A machine-learned model estimated all of the following values to approximate the stated functional; they are not calculations or measurements. Some random noise has been added.

The value we adopt for the ML-DFT-HSE06 binding energy of the complex (positive = bound) for neutral pair from neutral constituents of Coᵢ-W_In in InP is 1.05 eV.
We consider the Bi-Mn pair (Bi<sub>O</sub>–Mn<sub>i</sub>) in wurtzite zinc(II) oxide (P6<sub>3</sub>mc), for which the ML-DFT-HSE06 binding energy for neutral defects (energy released on pairing) is 1.84 eV.
The E$_{bind}$ for neutral pair from neutral constituents (positive if bound) that ML-DFT-HSE06 assigns to sodium at an interstitial site neighboring a substitutional nickel impurity at the boron site (Na$_\text{i}$–Ni$_\text{B}$) in c-boron nitride is about 2.0 eV.
ML-DFT-HSE06 predicts the binding energy (positive if they attract) (between neutral defects) for a nearest-neighbor Sb(N)–W(i) pair in boron nitride (F-43m) to be about 0.3 eV.
For a complex of the As_Mo substitutional defect and a single hafnium adatom at nearest-neighbour separation in 1L-MoS₂, we find the ML-DFT-HSE06 association energy (energy released on pairing, with all species neutral) to be about 3.1 eV.
The ML-DFT-HSE06 result for the binding energy of the complex for neutral defects (positive if bound) of Fe substituting for Al paired with Pd in an interstitial position in rhombohedral LaAlO3 (R-3c, rhombohedral) is about 0.7 eV.
We consider a vacancy of O next to Fe on Hf's site in monoclinic HfO2 (P21/c), for which the ML-DFT-HSE06 binding energy (positive if they attract) (between neutral defects) is 4.44 eV.
For a substitutional silicon impurity at the oxygen site complexed with scandium in an interstitial position (Si_{O}–Sc_{i}) in cubic yttrium(III) oxide (Ia-3, #206), the pairing energy (neutral pair from neutral constituents, isolated defects minus complex) expected from ML-DFT-HSE06 is 3.4 eV.
Next is the complex formed by nitrogen on the sulfur site and an interstitial vanadium atom in tungstenite (WS2) (P6_3/mmc, No. 194), where ML-DFT-HSE06 puts the E_bind (neutral pair from neutral constituents, energy released on pairing) at about 2.43 eV.
